These calculated values have been blurred a little, so none is exact

Crystal	Space group	System	Method	Remark	Result
4H-SiC	-	complex of Mg substituting for Si and a C interstitial	approximate HSE06	Mg_Si–C_i can rearrange into a lower defect	pair binding energy (Mg_Si(-1) + C_i(+1) → Mg_Si–C_i(0)) 2.4 eV
HfZrO4	Pc	La substituting for Hf in the first coordination shell of substitutional Y on the Hf site, an ordered alloy	approximate HSE06	the host may rearrange around La_Hf–Y_Hf(+2); the host may rearrange around La_Hf(+2); the host may rearrange around Y_Hf(+1)	binding energy (positive if they attract) (Fermi level at the host's own trapped hole's level) 0.96 eV
monoclinic HfO2	P21/c	Lu in place of one Hf atom paired with an Y atom occupying a Hf site	approximate HSE06	-	reaction energy gain for Lu_Hf(-1) + Y_Hf(-1) → Lu_Hf–Y_Hf(-2) -0.46 eV
monoclinic ZrO2	-	N_O-Nb_Zr pair	approximate HSE06	N_O–Nb_Zr(+5) may not be converged	pair binding energy at total charge +5 -0.27 eV
wurtzite GaN	-	Sc atom occupying a Ga site next to a Zn atom occupying a Ga site	approximate HSE06	-	stabilization energy of the pair in Sc_Ga(0) + Zn_Ga(-1) → Sc_Ga–Zn_Ga(-1) -0.04 eV
wurtzite ZnO	-	Cu on Zn's site next to a vacancy of Zn	approximate HSE06	-	association energy for Cu_Zn(0) + v_Zn(+1) → Cu_Zn–v_Zn(+1) -0.04 eV
α-Al2O3	-	C on Al's site next to a vacancy of Al	approximate HSE06	the host may rearrange around C_Al–v_Al(-7); C_Al–v_Al(-7) may not be converged; the host may rearrange around C_Al(-3); v_Al can rearrange into a lower defect	pair binding energy at total charge -7 -1.18 eV
Si2N2O	Cmc21	F substituting for O paired with an O vacancy	approximate HSE06	-	binding energy (Fermi level at the valence band's top) -0.91 eV
diamond	-	O substituting for C immediately neighbouring O at a site normally held by C	approximate HSE06	-	defect-pair binding energy for O_C(-1) + O_C(-1) → O_C–O_C(-2) 3.9 eV
c-Si	-	Al_Si-Bi_Si pair	approximate HSE06	-	equilibrium binding energy at the valence band's top 0.35 eV
β-Ga2O3	-	nearest-neighbor pair of an extra, interstitial Li atom and Ca substituting for Ga	approximate HSE06	-	binding energy, neutral complex from neutral partners 4.03 eV
cubic Y2O3	-	interstitial H next to interstitial H	approximate HSE06	-	binding energy (positive if they attract) (H_i(-1) + H_i(-1) → H_i–H_i(-2)) 0.05 eV
BN	F-43m	V_B-H_i complex	approximate HSE06	-	binding energy (positive if they attract) (v_B(-2) + H_i(+1) → v_B–H_i(-1)) 7.13 eV
wurtzite AlN	-	Ca on Al's site next to Ga on Al's site	approximate HSE06	-	binding energy (positive if they attract) (Ca_Al(+1) + Ga_Al(0) → Ca_Al–Ga_Al(+1)) 0.11 eV
zinc-blende CdTe	-	one Na atom in place of a host Cd atom adjacent to Ag substituting for Cd	approximate HSE06	-	fixed-charge binding energy for Ag_Cd(0) + Na_Cd(-1) + h⁺ → Ag_Cd–Na_Cd(0) 1.18 eV
zinc-blende GaAs	-	single S atom replacing As as a nearest neighbour of a single Te atom replacing As	approximate HSE06	the host may rearrange around S_As–Te_As(0)	neutral binding energy 0.81 eV
α-quartz SiO2	-	Ge_Si-V_O complex	approximate HSE06	-	defect-pair binding energy for Ge_Si(-1) + v_O(0) → Ge_Si–v_O(-1) 1.91 eV
bixbyite In2O3	-	Sn on In's site next to a vacancy of In	approximate HSE06	-	E_B (neutral) 1.31 eV
zinc-blende InP	-	nearest-neighbor pair of zinc at an indium site and beryllium replacing an indium atom	approximate HSE06	the host may rearrange around Be_In–Zn_In(0)	equilibrium binding energy at the valence band's top 0.48 eV
germanium	-	nitrogen substituting for germanium paired with substitutional silicon on the germanium sublattice	approximate HSE06	-	binding energy (positive if they attract) (N_Ge(+1) + Si_Ge(0) → N_Ge–Si_Ge(+1)) -0.28 eV